A fitted model's guesses for possibly hypothetical materials (not calculations).

ML-r²SCAN shifted to the HSE06 gap gives SrTb2Te4 (Pnma) (remark: 4f levels left out) an estimated onset above band gap of 0.823 eV.
ML-DFT (r2SCAN) predicts that As4AuCuSe8 (F-43m, cubic) has a Debye temperature of the mean phonon frequency of 239 K.
ML-DFT (r2SCAN) gives MgMnSn5 (P4/mmm, tetragonal) a largest spin moment within a sphere of 3.77 μB.
ML-r²SCAN+rVV10 gives LiSc2Te4Y (I4/mmm, tetragonal) a reflectance (650 nm) of 16.0 %.